Estimates for ideal, clean interfaces

| Crystal | Theory | Remark | Work of separation (WoS) [J/m^2] |
|---|---|---|---|
| B32 LiGa(100)/rhombohedral double perovskite Ba$_2$BiSbO$_6$(01$\bar{1}$2) | ML-estimated r2SCAN+rVV10 | this method failed a lab check: work of separation | 0.8 |
| orthorhombic AuSn$_4$(110)/cubic BaZrO$_3$(100) | ML-estimated r2SCAN+rVV10 | this method failed a lab check: work of separation | 0.7 |